Machine-learning estimates, not calculations

According to ML-estimated r²SCAN+rVV10, Pm-3m ThTe(110) on Ibam V6Si5(110) has a separation work of 2.18 J m-2.
According to ML-estimated r²SCAN+rVV10, Cr(100) (Im-3m) on top of Ba<sub>2</sub>PdF<sub>6</sub>(100) (Cmce) (remark: this method failed a lab check: work of separation) has a separation work of 1.17 J m-2.
At the ML-estimated r²SCAN+rVV10 level, ThN(111) (Fm-3m) on top of Bi(01-12) (R-3m) shows a separation work of 2.38 J m-2.
According to ML-estimated r²SCAN+rVV10, Pm-3m SrHg(100) on P63/mmc Co(0001) has a separation work of 2.27 J m-2.
According to ML-estimated r²SCAN+rVV10, Hf(0001) on top of MoN(10−11) (remark: this method has passed no lab check, and failed one on pairs that react) has an ideal work of separation (W<sub>sep</sub>) of 4.68 J m-2.
According to ML-estimated r²SCAN+rVV10, Pb(001) on top of ZnTiO<sub>3</sub>(10−14) (remark: this method failed a lab check: a work of adhesion's change between two substrates) has an ideal work of separation (W<sub>sep</sub>) of 0.49 J m-2.
At the ML-estimated r²SCAN+rVV10 level, NiSi<sub>2</sub>(111) (Fm-3m) on top of Nb(100) (Im-3m) shows a separation work of 4.05 J m-2.
According to ML-estimated r²SCAN+rVV10, Ag(111) (Fm-3m) on top of Ni<sub>3</sub>P(101) (I-4) has a separation work of 2.22 J m-2.
According to ML-estimated r²SCAN+rVV10, RhTe(10-10) (P6<sub>3</sub>/mmc) on top of Pd<sub>2</sub>B(110) (Pnnm) has a separation work of 1.47 J m-2.
According to ML-estimated r²SCAN+rVV10, I41/amd HfSiO4(101) on Pnma BaCO3(101) has a separation work of 1.42 J m-2.
According to ML-estimated r²SCAN+rVV10, GdGaO<sub>3</sub>(001) (Pnma) on top of LiO(11-20) (P6<sub>3</sub>/mmc) has a separation work of 2.14 J m-2.
According to ML-estimated r²SCAN+rVV10, HfO<sub>2</sub>(111) (Fm-3m) on top of Na<sub>2</sub>PtO<sub>2</sub>(011) (Immm) has a separation work of 0.73 J m-2.
At the ML-estimated r²SCAN+rVV10 level, La(001) on top of ZrSi<sub>2</sub>(001) (remark: this method has passed no lab check, and failed one on pairs that react) shows an ideal work of separation (W<sub>sep</sub>) of 2.44 J m-2.
According to ML-estimated r²SCAN+rVV10, R-3c LaCuO3(01-12) on P21/m ZrSe3(001) (remark: this method failed a lab check: work of separation) has a separation work of 0.63 J m-2.
At the ML-estimated r²SCAN+rVV10 level, Au(001) on top of RuO<sub>2</sub>(100) (remark: this method has passed no lab check, and failed one on pairs that react) shows an ideal work of separation (W<sub>sep</sub>) of 1.01 J m-2.
According to ML-estimated r²SCAN+rVV10, P63/mmc Na3P(0001) on P42/nmc ZrO2(001) has a separation work of 0.73 J m-2.